However they are worded, all statements below give machine-learned estimates of the named method's results, not calculations or measurements. Some random noise has been added.

With estimated HSE06, the binding energy (neutral pair from neutral constituents, positive if bound) for the gold–tantalum complex (Auᵢ–Taᵢ) in diamond cubic Si is 0.9 eV.
Density functional theory with estimated HSE06 puts the E_b (neutral pair from neutral constituents, positive = bound) for Ta substituting for Ge complexed with interstitial Zr (Ta_Ge–Zr_i) in zinc-blende SiGe (#216, modeled as an ordered alloy) at 1.6 eV.
Checked the estimated HSE06 capture energy (drop in energy on adding one neutral interstitial to the neutral cluster) for one Ag atom in an interstitial position trapped by a single MgV defect in diamond-cubic Ge and got about 2.79 eV.
The estimated HSE06 number for the binding energy (positive if they attract) (between neutral defects) of a nearest-neighbor Pt(i)–Ca(Si) pair in diamond cubic Si is 2.8 eV.
For the Fᵢ-Co_Ge complex in zinc blende Si₀.₅Ge₀.₅ (an ordered alloy), estimated HSE06 gives the pairing energy for neutral defects (> 0 is attractive) as about 0.8 eV.
Here the binding energy (positive if they attract) (between neutral defects) for a nearest-neighbor V_Ge–Mo_i pair in Ge is given by estimated HSE06 as 2.9 eV.
The predicted binding energy for neutral defects (positive if bound) for Sb on Si's site next to Sr on Ge's site in zinc-blende SiGe (F-43m, an ordered alloy), using estimated HSE06, is 1.52 eV.
